Estimates for ideal, clean interfaces

Compound & Theory & Remark & Work of separation W_sep [J/m2] \\
\hline
Ir(111) on V-ended V2AlC(0001) (211 MAX structure) & surrogate r²SCAN+rVV10 & this method has passed no lab check, and failed one on pairs that react & 6.29 \\
orthorhombic Cr3C2 (001) on a cubic FeNi3 (110) substrate & surrogate r²SCAN+rVV10 & - & 5 \\